Machine-learning estimates, not calculations

[estimated HSE06] La2O3 (space group P-3m1), C migration by the interstitial mechanism, hexagonal, charge 0: rate-limiting migration barrier = 1.64 eV
[ML-estimated r2SCAN] wurtzite AlN, diffusing Mo interstitials in charge state 0: rate-limiting migration barrier = 2.45 eV
[ML-estimated HSE06] 4H-SiC, Sr_C with a neighbouring V_C with charge -2: diffusion barrier = 4.24 eV
[ML-r2SCAN] silicon, Be(Si) diffusing via V(Si) with charge +2: diffusion barrier = 1.59 eV
[ML-r2SCAN] monoclinic ZrO2, Zn on interstitial sites with charge +2: activation energy for migration = 2.14 eV
[ML-estimated r2SCAN] Y3Al5O12, N_int, q = -3, garnet: kinetic barrier to long-range diffusion = 1.45 eV
[ML-estimated r2SCAN] MgO (space group Fm-3m), Ti migration by the interstitial mechanism, rock-salt, charge +1: rate-limiting migration barrier = 0.94 eV
[ML-estimated r2SCAN] C (space group Fd-3m), -1 state of Mo on the C site paired with a C vacancy, diamond-cubic: migration barrier = 8.02 eV
[ML-predicted r2SCAN] wurtzite GaN, interstitial F atom, q = +1: migration barrier = 1.78 eV
[estimated r2SCAN] SnO, Ti interstitial carrying total charge +4, tetragonal: migration barrier = 1.11 eV
[estimated r2SCAN] Al2O3, F_int, q = +1, θ-phase: migration energy = 1.31 eV
[ML-r2SCAN] GaP, N on interstitial sites, q = +1, zinc-blende: migration enthalpy = 1.47 eV